| compound | space group | method | result |
|---|---|---|---|
| Li2NiP2O7 | P21 | ML-HSE06 | high-frequency dielectric constant 2.58 |
| InBeF4 | I4mm | ML-r²SCAN+U and PBEsol+U | high-frequency dielectric constant 2.47 |
| KMgP3O9 | P-6c2 | ML-HSE06 | high-frequency dielectric constant 2.29 |
| SbV(PO4)2 | P21/m | ML-PBEsol+U | high-frequency dielectric constant 3.79 |
| Rb3GeSbSi3O12 | Ia-3 | ML-r²SCAN | ε_∞ (r2SCAN) 2.96 |
| Na2In2Bi2Sb5As | Pmn21 | ML-HSEsol | high-frequency dielectric constant 13.8 |
| Cs3VO(CO3)(O2)2 | P3m1 | ML-r²SCAN | high-frequency dielectric constant 2.67 |
| Li8CaHf7Ag7P15 | C2 | ML-r²SCAN | ε_∞ (r2SCAN) 14.3 |